Surrogate-model predictions

Calculations on Ca$_{2}$Ge$_{3}$F$_{15}$ (P1) with ML-r²SCAN yield a static permittivity of 6.3.
Calculations on CaMg$_{2}$CrN$_{4}$ (Pmn2$_{1}$) with ML-r²SCAN yield a static permittivity of 12.